Estimates for ideal, clean interfaces

crystal; theory; remark; result
TiRu(100) with a PtGe(011) overlayer; estimated r2SCAN+rVV10; -; interface separation energy 3.65 J m-2
ScVO4(110) with a PbTe(100) overlayer; estimated r2SCAN+rVV10; -; interface separation energy 0.35 J m-2
Al4C3(0001) with a Ca2AsI(0001) overlayer; estimated r2SCAN+rVV10; -; interface separation energy 0.22 J m-2
P63/mmc Os(0001) on I-42d CuInSe2(110); estimated r2SCAN+rVV10; this method failed a lab check: work of separation; interface separation energy 1.97 J m-2
ferroelectric orthorhombic ZrO2(100) with a HfH2(112) overlayer; estimated r2SCAN+rVV10; this method failed a lab check: work of separation; interface separation energy 1.54 J m-2
Nb6C5(021) with a BaNbO3(110) overlayer; estimated r2SCAN+rVV10; -; interface separation energy 1.74 J m-2
Immm Ti3B4(001) on R32 Ni3S2(01-12); estimated r2SCAN+rVV10; -; interface separation energy 4.25 J m-2
P213 OsSi(100) on Fm-3m MgO(100); estimated r2SCAN+rVV10; -; interface separation energy 1.16 J m-2
I-42d ZnSiAs2(110) on P-3m1 ZrSe2(0001); estimated r2SCAN+rVV10; -; interface separation energy 0.22 J m-2
Pt(100) with a Zr3Al3C5(0001) overlayer; estimated r2SCAN+rVV10; -; interface separation energy 4.95 J m-2
bcc W(110) with a Cr(100) overlayer; estimated r2SCAN+rVV10; -; interface separation energy 3.97 J m-2
P-3m1 Ti2O(01-11) on P63/mmc Cr2AlC(10-10); estimated r2SCAN+rVV10; -; interface separation energy 2.34 J m-2
triclinic HfZrO4(001) [baddeleyite (001)] with a Sb2S3(100) overlayer; estimated r2SCAN+rVV10; -; interface separation energy 0.45 J m-2
Fd-3m Ca2Nb2O7(110) on Pnma Sr3GeO(100); estimated r2SCAN+rVV10; -; interface separation energy 1.27 J m-2
BaMoO4(001) with a Ti(10-11) overlayer; estimated r2SCAN+rVV10; this method failed a lab check: work of separation; interface separation energy 2.47 J m-2
C2/c LuNbO4(110) on Pm-3m Na3OCl(100); estimated r2SCAN+rVV10; -; interface separation energy 1.69 J m-2
IrO2(110) with a Cu(100) overlayer; estimated r2SCAN+rVV10; -; interface separation energy 2.52 J m-2
PbBr2(001) with a ZrSi2(021) overlayer; estimated r2SCAN+rVV10; this method failed a lab check: work of separation; interface separation energy 0.47 J m-2
P63mc PbI2(0001) on Pnma SnS(100); estimated r2SCAN+rVV10; -; interface separation energy 0.24 J m-2
LaMg3(110) with a TmMg(110) overlayer; estimated r2SCAN+rVV10; -; interface separation energy 2.02 J m-2
BaMg2As2(0001) with a Ti3Al(0001) overlayer; estimated r2SCAN+rVV10; this method failed a lab check: work of separation; interface separation energy 1.59 J m-2
CuAu(101) in contact with Ta2O5(110) (B-type pentoxide structure); estimated r2SCAN+rVV10; this method failed a lab check: a work of adhesion's change between two substrates; work of interfacial separation per unit area 0.85 J m-2
Rh(111) with a Ta2N(0001) overlayer; estimated r2SCAN+rVV10; -; interface separation energy 6.39 J m-2
rhombohedral Al2O3(0001) with a SrAg5(0001) overlayer; estimated r2SCAN+rVV10; this method failed a lab check: work of separation; interface separation energy 1.69 J m-2